Machine-learning estimates, not calculations

barium(110)/tugarinovite-structured molybdenum dioxide (1̄01) interface by ML-predicted r²SCAN+rVV10 (remark: this method has passed no lab check, and failed one on pairs that react) -> ideal work of separation 2.21 J/m^2
silicon carbide (110) (F4̄3m)/cesium zirconium chloride (110) by ML-predicted r²SCAN+rVV10 -> ideal work of separation 0.69 J/m^2
P-3m1 NiTe2(0001) on Pm-3m TbZn(111) by ML-predicted r²SCAN+rVV10 -> ideal work of separation 2.47 J/m^2
Ta₃S₂(010)/tantalum dioxide (100) by ML-predicted r²SCAN+rVV10 -> ideal work of separation 0.49 J/m^2
LaZn₅(112̄1)/niobium digermanide (101̄0) by ML-predicted r²SCAN+rVV10 -> ideal work of separation 2.55 J/m^2
C2/m NbTe2(20-1) on R-3 BiI3(0001) by ML-predicted r²SCAN+rVV10 (remark: this method failed a lab check: work of separation) -> ideal work of separation 0.22 J/m^2
MgCu₂(111)/Pt₃Si(111̄) by ML-predicted r²SCAN+rVV10 -> ideal work of separation 3.52 J/m^2
yttrium oxyfluoride (0001)/calcium hydride bromide (001) by ML-predicted r²SCAN+rVV10 -> ideal work of separation 0.21 J/m^2
iron palladium (101)/LaMg₃(110) by ML-predicted r²SCAN+rVV10 -> ideal work of separation 2.94 J/m^2
niobium tetratelluride (100)/Pt₂Ge(101̄1) by ML-predicted r²SCAN+rVV10 -> ideal work of separation 1.43 J/m^2
cobalt monogermanide (100)/antimony triiodide (101̄1) by ML-predicted r²SCAN+rVV10 (remark: this method failed a lab check: work of separation) -> ideal work of separation 0.93 J/m^2
Nb₃B₄(001)/Te₄O₉(0001) by ML-predicted r²SCAN+rVV10 (remark: this method failed a lab check: work of separation) -> ideal work of separation 3.05 J/m^2
niobium(100)/potassium trisulfide (010) by ML-predicted r²SCAN+rVV10 (remark: this method failed a lab check: work of separation) -> ideal work of separation 3.7 J/m^2
boron phosphide (111)B/Ca₃SiO(110) by ML-predicted r²SCAN+rVV10 -> ideal work of separation 1.71 J/m^2
Ta₂Ni(110)/hafnium disulfide (0001) by ML-predicted r²SCAN+rVV10 (remark: this method failed a lab check: work of separation) -> ideal work of separation 2.09 J/m^2
AlB2-type yttrium disilicide (112̄0)/erbium arsenide (100) by ML-predicted r²SCAN+rVV10 -> ideal work of separation 1.08 J/m^2